Surrogate-model predictions

According to estimated r2SCAN+rVV10, R-3m Pt2Te3(0001) on Cmcm HfTe5(010) has a W_sep of 0.26 J/m^2. At the estimated r2SCAN+rVV10 level, a film of Immm K2PtS2 (011) on C2/m AlNbO4 (001) shows a W_sep of 0.78 J/m^2. At the estimated r2SCAN+rVV10 level, a film of I222 Ag2BaSnS4 (001) on P63mc CdS (11-20) shows a W_sep of 0.71 J/m^2. At the estimated r2SCAN+rVV10 level, R-3m BaGeF6(11-20) on I41/amd TaBO4(110) shows a W_sep of 0.42 J/m^2. According to estimated r2SCAN+rVV10, P6/mmm NbAu2(10-10) on I41md TaAs(001) has a W_sep of 4.88 J/m^2. At the estimated r2SCAN+rVV10 level, a film of P63/mmc Re (0001) on Fm-3m PbTe (100) (remark: this method failed a lab check: work of separation) shows a W_sep of 1.81 J/m^2. At the estimated r2SCAN+rVV10 level, a film of Pm-3m CsBr (100) on P21/c NdSe2 (100) shows a W_sep of 0.43 J/m^2. According to estimated r2SCAN+rVV10, a film of P42/mnm MgSb2O6 (001) on Fm-3m CaF2 (111) has a W_sep of 1.01 J/m^2.